Machine-learning estimates, not calculations

- TmAu (111)/Nb (100): surrogate r²SCAN+rVV10 work of separation W_sep 2.9 J m-2
- P63/mmc PdTe(10-10) on Im-3m Nb(110): surrogate r²SCAN+rVV10 work of separation W_sep 3 J m-2